formula; space group; case; theory; lattice thermal conductivity (c) [W/(m K)]
RbBiO2; Pbcn; calculated at 300 K; ML-r2SCAN; 2.67
Ca3As4; Fdd2; calculated at 300 K; ML-r2SCAN+rVV10; 2.15